Machine-learning estimates, not calculations

| Compound | Space group | Case | Method | Migration enthalpy [eV] |
|---|---|---|---|---|
| SiC | F-43m | In on the Si site paired with a Si vacancy [-2], 3C | ML-r2SCAN | 4.1 |